ML estimates for possibly hypothetical materials (not calculations).

When RaCu3Fe2Sb2O12 [Pn-3] is calculated with ML-r2SCAN+U, the predicted direct gap Eg^dir is 1.91 eV.